Calculated results with some random noise added

hexagonal La2O3, nearest-neighbour configuration of a single Y atom replacing La and Hf on the La sublattice | approximate HSE06 | ε(+1/0) referenced to the valence band edge: 4.77 eV
3C-SiC [F-43m], O_C-V_Si pair | approximate HSE06 (remark: v_Si can rearrange into a lower defect) | binding energy for all-neutral constituents: 4.92 eV
monoclinic HfO2 [P21/c], single Nb atom replacing Hf and Zr at a site normally held by Hf side by side | approximate HSE06 | position of the +1/0 level above the VBM: 3.56 eV
YF3 [Pnma], migration of interstitial Ag, orthorhombic, charge 0, unpaired electrons: 1 | approximate r2SCAN | migration enthalpy (along [0 1 0]): 1.13 eV